Estimated by a model fitted to DFT

{"formula": "Pm-3m CsPbCl3(100) on P-3m1 Pr2O2Se(01-11)", "xc": "surrogate r2SCAN+rVV10", "W_sep [J m-2]": 0.5}
{"formula": "BaAu2P4 (001)/YOF (0001) junction", "xc": "surrogate r2SCAN+rVV10", "W_sep [J m-2]": 0.3}
{"formula": "NdMg2 (111)/ZrRu (100) junction", "xc": "surrogate r2SCAN+rVV10", "W_sep [J m-2]": 3.6}
{"formula": "I-4 Ni3P(110) on F-43m ZnS(110)", "xc": "surrogate r2SCAN+rVV10", "remark": "this method failed a lab check: work of separation", "W_sep [J m-2]": 1}
{"formula": "Pnma TiSi(001) on P6/mmm NdGa2(0001)", "xc": "surrogate r2SCAN+rVV10", "W_sep [J m-2]": 2.6}
{"formula": "Fm-3m YH2(110) on I41/amd TiO2(101)", "xc": "surrogate r2SCAN+rVV10", "remark": "this method failed a lab check: work of separation", "W_sep [J m-2]": 1.8}
{"formula": "RbNdO2 (0001)/BeF2 (01-11) junction", "xc": "surrogate r2SCAN+rVV10", "W_sep [J m-2]": 0.5}
{"formula": "YCu5 (10-10)/NbGe2 (10-11) junction", "xc": "surrogate r2SCAN+rVV10", "W_sep [J m-2]": 2.6}
{"formula": "ThGe (100)/KCuO2 (010) junction", "xc": "surrogate r2SCAN+rVV10", "remark": "this method failed a lab check: work of separation", "W_sep [J m-2]": 1.9}
{"formula": "Ta2GaC (0001)/InNbO4 (010) junction", "xc": "surrogate r2SCAN+rVV10", "remark": "this method failed a lab check: work of separation", "W_sep [J m-2]": 2.8}
{"formula": "CaTi2O4 (001)/RuSi (100) junction", "xc": "surrogate r2SCAN+rVV10", "remark": "this method failed a lab check: work of separation", "W_sep [J m-2]": 2.1}
{"formula": "Co (0001)/LaScO3 (001) interface", "xc": "surrogate r2SCAN+rVV10", "remark": "this method failed a lab check: a work of adhesion's change between two substrates", "W_sep [J m-2]": 1.5}
{"formula": "CrB (111)/Sr2PdO3 (101) junction", "xc": "surrogate r2SCAN+rVV10", "remark": "this method failed a lab check: work of separation", "W_sep [J m-2]": 1}
{"formula": "Zn3Mo2O9 (001)/Ge (111) junction", "xc": "surrogate r2SCAN+rVV10", "W_sep [J m-2]": 1.2}
{"formula": "MgPd (100)/CoF2 (110) junction", "xc": "surrogate r2SCAN+rVV10", "remark": "this method failed a lab check: work of separation", "W_sep [J m-2]": 1.6}
{"formula": "ErMg (100)/Mg3NF3 (100) junction", "xc": "surrogate r2SCAN+rVV10", "remark": "this method failed a lab check: work of separation", "W_sep [J m-2]": 1.3}
{"formula": "ScNi2 (110)/Ga (111) junction", "xc": "surrogate r2SCAN+rVV10", "W_sep [J m-2]": 3.6}
{"formula": "BaAg5 (10-10)/CrB (010) junction", "xc": "surrogate r2SCAN+rVV10", "W_sep [J m-2]": 2}
{"formula": "NbIr (110)/WB (001) junction", "xc": "surrogate r2SCAN+rVV10", "W_sep [J m-2]": 5.3}
{"formula": "Rh (001)/MoC (10−10) interface", "xc": "surrogate r2SCAN+rVV10", "remark": "this method has passed no lab check, and failed one on pairs that react", "W_sep [J m-2]": 5.4}
{"formula": "P21/m ZrTe3(001) on Pnnm CaCl2(110)", "xc": "surrogate r2SCAN+rVV10", "remark": "this method failed a lab check: work of separation", "W_sep [J m-2]": 0.2}
{"formula": "P6/mmm NbAu2(11-20) on Pa-3 FeS2(100)", "xc": "surrogate r2SCAN+rVV10", "remark": "this method failed a lab check: work of separation", "W_sep [J m-2]": 2}
{"formula": "MnPd (110)/PdCoO2 (01-15) junction", "xc": "surrogate r2SCAN+rVV10", "W_sep [J m-2]": 2.9}
{"formula": "NbB2 (10-11)/MoSi2 (101) junction", "xc": "surrogate r2SCAN+rVV10", "W_sep [J m-2]": 3.8}